Estimated by a model fitted to DFT

Pt3Si(110) on monoclinic MoO2(10-1) by estimated r²SCAN+rVV10 -> work of interfacial separation 1.83 J/m^2
PrH2(111) on CaO(100) by estimated r²SCAN+rVV10 (remark: this method failed a lab check: work of separation) -> work of interfacial separation 0.63 J/m^2